Estimates, from a fitted model

For each compound: ML-estimated melting temperature [K]; ML-estimated hardness [GPa]
Gd₂.₉₇Nd₀.₀₃Fe₅O₁₂, 1879, 10.8
AsBr₃O, 334, 0.94
Te₂Zn, 984, 1.82
RbAsSnO3, 1042, 2.77
Ca3Ga2P4, 1555, 5.5
CdCoF₄, 1250, 2.23
Bi₂Rh₃SeO, 1213, 3.37
Bi₂Rh₃SO, 1244, 3.43
Ag₉InS₆ (I4/m, tetragonal), 1124, 0.79
AuLa2, 1234, 1.63
Hf₉Pd₁₁, 1699, 4.92
Yb2Al, 1050, 1.45
La₅Pt₄, 1544, 2.86
CdLa₂MoO₉S, 1418, 4.14
Ba2Zn2PCCl9, 755, 1.50
V₃P (I4̄, tetragonal), 2000, 11.7